Formula	Space group	Case	Theory	Remark	Result
SrTiO3	I4/mcm	Sr migration by the interstitial mechanism, charge: 2, path: the easiest	ML-r²SCAN+U on a learned potential's paths	-	migration barrier 0.9 eV
Ag7Hf6F31	R-3	-	ML-r2SCAN	-	shear modulus 28 GPa
amorphous B69Si31 oxynitride with 40% N	-	-	ML-r²SCAN with HSE06's shift	a learned potential made the glass; this method failed a lab check	estimated Tauc gap 5.1 eV
Fe3Zr on amorphous HfSiO4	-	-	ML-r2SCAN	a learned potential made the glass	unrelaxed work of separation 2.2 J/m²
Al$_{0.375}$In$_{0.625}$P/Hg$_{0.0625}$Zn$_{0.9375}$S$_{0.8125}$Te$_{0.1875}$ heterostructure on a (001) GaAs substrate	-	-	ML-HSE06 + SOC	this method failed a lab check	hole barrier from the first layer into the second 0.2 eV
amorphous Fe71Te19P10	-	-	ML-r2SCAN	a learned potential made the glass; the modulus is about 15% above a fully relaxed glass's	Young's modulus 83 GPa
CeThN$_{2}$Te (100) surface	#107	-	ML-r2SCAN	-	surface energy 1.0 J/m²
DyCuZnAl$_{2}$ (001) surface	#107	-	ML-r2SCAN	-	work function 3.6 eV
LaSI	Pmmn	(001) surface	ML-r2SCAN	-	ionization energy 7.0 eV
Cs2K3Br5	C2/m	-	ML-r²SCAN+rVV10	-	electron effective mass 0.4 electron masses
As$_{6}$Sb$_{16}$Se$_{78}$ glass (at.%)	-	-	ML-r²SCAN+D3	a learned potential made the glass	formation energy 0.0 eV/atom
Tl$_{4}$Sc$_{4}$GaAl$_{7}$O$_{24}$	#2	-	ML-HSE06	-	electronic permittivity 4.0
V(110)/corundum-structured In$_{2}$O$_{3}$(0001) stack	-	-	ML-r²SCAN+rVV10 with HSE06 band edges	-	electron barrier -0.7 eV
ScPt$_{12}$Sn$_{3}$	#123	-	ML-r2SCAN	-	estimated band gap 0.0 eV
GdBeTl$_{3}$H$_{2}$F$_{11}$	#22	-	ML-HSE06	-	estimated band gap 3.5 eV
VBr$_{2}$·2H$_{2}$O	#12	-	ML-r²SCAN+U+rVV10	-	estimated band gap 3.0 eV